These notes report only estimates from a machine-learned model of what the named methods would give, not calculations or measurements. Some random noise has been added.

In estimated r²SCAN+rVV10, the impurity-modified work of separation associated with the Os(0001)/rhenium diboride-type ReB2(11-20) junction incorporating 1.3e15 atoms/cm² of sulfur (remark: this method has passed no lab check, and failed one on pairs that react) is 3.1 J/m^2.
Estimated HSE06 puts the binding energy (positive if they attract) (between neutral defects) for a substitutional vanadium atom neighboring Ru in an interstitial position in diamond cubic Si (Fd$\bar{3}$m, #227) at 1.61 eV.
For the interfacial work of separation for a layer of Pb(001) on a substrate of FeSi-type RhSi(110) with 11.9 atoms/nm² of boron sandwiched between them (remark: this method has passed no lab check, and failed one on pairs that react), the estimated r²SCAN+rVV10 value is about 0.72 J/m^2.
The entry for a defect pair of Br incorporated on the N sublattice and the Na interstitial in B1 N1 (F-43m, cubic) records the estimated HSE06 association energy (neutral defects, positive means attraction) as 0.7 eV.
Estimated r²SCAN predicts the segregation energy per dopant atom for an interstitial sulfur atom at an interface site in the a-Al2O3/Si(001) stack (remark: an idealized interface; a learned potential made the glass) to be about -1.5 eV.
Question: For substitutional indium in the interfacial region of Sn/Si(001) (remark: an idealized interface), what is the segregation energy in estimated r²SCAN? Answer: about -1.2 eV.
In the case of the (Zrᵢ–Bᵢ) defect complex in InP, the binding energy (positive if they attract) (between neutral defects) from estimated HSE06 is 1.9 eV.
The estimated HSE06 functional places the interstitial-to-cluster binding energy for an extra chlorine atom between lattice sites bound to the vacancy-dopant cluster Bi3V in Si-I (remark: all defects neutral) at about 2.08 eV.
We consider an extra copper atom between lattice sites at the interface of Ge(110) with an overlayer of ZrSi (remark: an idealized interface), for which the estimated r²SCAN segregation energy (minimum dopant energy over interface sites minus its energy within the semiconductor) is about -2.1 eV.
Our estimated r²SCAN estimate of the interfacial segregation energy (energy at the preferred interface site, taking the semiconductor interior as zero) for an interstitial boron atom at the boundary between Si(111) and a film of In (body-centred tetragonal) (remark: an idealized interface) is -2.08 eV.
This section concerns a single hydrogen interstitial sitting between the CoSi (FeSi type) film and the SiGe(001) surface (remark: an idealized interface), whose segregation energy (final minus initial energy as the dopant leaves the semiconductor interior for the best interface site) in estimated r²SCAN is -1.65 eV.
What does estimated HSE06 give for the binding energy of the complex for neutral pair from neutral constituents (positive means attraction) of the $\mathrm{Cd_{Ti}}$–$\mathrm{N_{i}}$ center in tetragonal strontium titanium trioxide? 0.5 eV.
Method: estimated HSE06; property: E_bind (energy released on pairing) for neutral defects; structure: Hf on Si's site next to Pt on Si's site in zinc-blende SiGe (F-43m, an ordered alloy); value: about 0.84 eV.
The table lists the estimated HSE06 pair binding energy (neutral defects, positive = bound) for As on Ge's site next to interstitial Al in zinc-blende SiGe (F-43m, an ordered alloy) as about 0.5 eV.
The estimated r²SCAN functional places the relaxed adhesion energy (work per area to split the interface, minimized over which surface keeps the impurity) for an overlayer of RuAl(110) on ζ-Fe2N-type W2C(101) with 1.2e15 atoms/cm² of sulfur at the buried interface (remark: not checked against measurements) at 1.91 J/m^2.
Method: estimated HSE06; property: binding energy (positive if they attract) (between neutral defects); structure: Au on Ge's site next to Na on Ge's site in diamond-cubic Ge (Fd-3m); value: about 1.5 eV.
